Machine-learning estimates, not calculations

ML-r²SCAN+rVV10 predicts that orthorhombic CaBr2 (110) covered by β-BeO2H2 (001) has a work of separation W_sep of 0.55 J m⁻².